Co4Ni5Ge4 (space group I4/m) was studied in ML-r2SCAN, where its unscreened free-carrier plasma energy ħω_p equals 3.33 eV. Within ML-r2SCAN, Cu8Mn3Sc2Y3Ca8 (space group R3m) is found to have an unscreened free-carrier plasma energy ħω_p of 1.98 eV. Al2CuS4 (space group I-42m) was studied in ML-r2SCAN, where its unscreened free-carrier plasma energy ħω_p equals 1.86 eV. Within ML-r2SCAN, Sc5CBi2Ge (space group P4/mmm) is found to have an unscreened free-carrier plasma energy ħω_p of 2.31 eV. BiInSr2N (space group P4/mmm) was studied in ML-r²SCAN+rVV10, where its unscreened free-carrier plasma energy ħω_p equals 3.41 eV. BaPuGa2GeAu2 (space group P4mm) was studied in ML-r2SCAN, where its unscreened free-carrier plasma energy ħω_p equals 2.56 eV. Within ML-r2SCAN, SmAgIn (space group Pnma) is found to have an unscreened free-carrier plasma energy ħω_p of 3.40 eV. Within ML-r2SCAN, RhPd3Ni3Nb4Zr (space group Pm) is found to have an unscreened free-carrier plasma energy ħω_p of 3.33 eV. Within ML-r2SCAN, ordered Ba0.5Sr0.5Pd5 (space group Pmmm) is found to have an unscreened free-carrier plasma energy ħω_p of 4.17 eV. VMoNi6 (space group Pmm2) was studied in ML-r2SCAN, where its unscreened free-carrier plasma energy ħω_p equals 3.24 eV. Within ML-r2SCAN, ordered Ta0.5Nb0.5W3 (space group Cmmm) is found to have an unscreened free-carrier plasma energy ħω_p of 6.77 eV. CuRhSi2 (space group Pmc21) was studied in ML-r2SCAN, where its unscreened free-carrier plasma energy ħω_p equals 4.26 eV. Within ML-r2SCAN, Pt3Zr2Mg2 (space group R-3m) is found to have an unscreened free-carrier plasma energy ħω_p of 2.79 eV. Sn12Ga5Zn6Mg10 (space group P2/m) was studied in ML-r2SCAN, where its unscreened free-carrier plasma energy ħω_p equals 5.45 eV. Within ML-r²SCAN+rVV10, ordered Hf0.5Ti0.5Te2 (space group R3m) is found to have an unscreened free-carrier plasma energy ħω_p of 2.09 eV. Within ML-r2SCAN, SnYNi2 (space group Amm2) is found to have an unscreened free-carrier plasma energy ħω_p of 3.84 eV.